Estimated by a model fitted to DFT

We ran ML-predicted r2SCAN+rVV10 on Ag2GeS3(100) covered by HgIn(10-14) (remark: this method failed a lab check: work of separation) and found that its separation work is 0.65 J/m².